Machine-learning estimates, not calculations

ML-HSE06 hybrid DFT run on Si-I, pair made of the vanadium interstitial and substitutional Sn (remark: shallow levels aren't counted) finished: (0/+1) defect level below the bottom of the conduction band = 0.12 eV
ML-estimated r2SCAN run on tetragonal ZrO2, +2 state of S interstitial finished: activation energy for migration = 1.5 eV
ML-HSE06 run on CaF2 in Fm-3m, -1 state of N(F) diffusing via V(F), fluorite-type finished: energy barrier for diffusion (excluding formation) = 1.54 eV
surrogate HSE06 run on zinc-blende GaP, Cu on Ga's site next to N on P's site finished: binding energy (positive if they attract) (Cu_Ga(-1) + N_P(0) → Cu_Ga–N_P(-1)) = 0.25 eV
ML-estimated HSE06 run on rutile TiO2, nearest-neighbor pair of a Li_i interstitial and an As_Ti substitution (remark: shallow levels aren't counted) finished: ε(+2/0) measured down from the conduction band edge = 0.67 eV
ML-predicted HSE06 run on bixbyite In2O3 in Ia-3, nearest-neighbour configuration of a single W atom replacing In and substitutional W on the In site finished: binding energy associated with W_In(+3) + W_In(+3) + 2 e⁻ → W_In–W_In(+4) = -0.97 eV
ML-HSE06 run on w-AlN, single Nb atom replacing Al and interstitial Fe side by side (remark: shallow levels aren't counted) finished: position of the +1/0 level above the VBM = 3.74 eV
surrogate HSE06 run on polar orthorhombic HfO2, -1 state of Ag on interstitial sites finished: hopping barrier for long-range diffusion = 1.2 eV
ML-HSE06 run on zinc-blende ZnSe, C atom at an interstitial site next to a Cl_i interstitial finished: binding energy with the Fermi level at the conduction band's bottom = 0.08 eV
estimated HSE06 run on 4H-SiC in P63mc, S_C-Cu_i complex (remark: shallow levels aren't counted) finished: ε(+3/+1) − E_V = 1.48 eV
ML-predicted HSE06 run on tetragonal SrTiO3, nearest-neighbor pair of P in place of one O atom and Mo substituting for Ti (remark: shallow levels aren't counted) finished: +8/+7 level, VBM-referenced = 0.23 eV
ML-estimated HSE06 run on rhombohedral LaAlO3 in R-3c, arsenic at an oxygen site paired with a carbon interstitial finished: binding energy (positive if they attract) (As_O(0) + C_i(+1) → As_O–C_i(+1)) = 1.49 eV